Machine-learning estimates, not calculations

InGaP2(112) [zincblende (110)] on top of BaO2(001) by ML-estimated r²SCAN+rVV10 => work of separation 0.45 J/m²
PrCd(110) on top of ZnGeN2(100) by ML-estimated r²SCAN+rVV10 (remark: this method failed a lab check: work of separation) => work of separation 2.57 J/m²
Ru2Si(010) on top of NaAlF4(010) by ML-estimated r²SCAN+rVV10 (remark: this method failed a lab check: work of separation) => work of separation 0.35 J/m²
PrCd(110) on top of TaB(010) by ML-estimated r²SCAN+rVV10 => work of separation 3.47 J/m²
Cmcm CaAg(001) on I41md NbP(101) by ML-estimated r²SCAN+rVV10 => work of separation 2.3 J/m²
SnF3(111) on top of 6H SiC(0001)B by ML-estimated r²SCAN+rVV10 => work of separation 2.32 J/m²
MnBi(10-10) on top of AgGaSe2(101) by ML-estimated r²SCAN+rVV10 (remark: this method failed a lab check: work of separation) => work of separation 0.66 J/m²
Co2AlSi2(11-20) on top of hexagonal Co(0001) by ML-estimated r²SCAN+rVV10 => work of separation 4.24 J/m²
Cmcm ScSi(010) on Cmce BaB2Se6(001) by ML-estimated r²SCAN+rVV10 (remark: this method failed a lab check: work of separation) => work of separation 1.48 J/m²
YGe3(010) on top of Bi4Te3(10-11) by ML-estimated r²SCAN+rVV10 (remark: this method failed a lab check: work of separation) => work of separation 1.64 J/m²
I4/mmm WSi2(110) on F-43m GaSb(111)B by ML-estimated r²SCAN+rVV10 (remark: this method failed a lab check: work of separation) => work of separation 2.01 J/m²
Fm-3m SnF3(111) on I41/amd NbBO4(100) by ML-estimated r²SCAN+rVV10 => work of separation 0.68 J/m²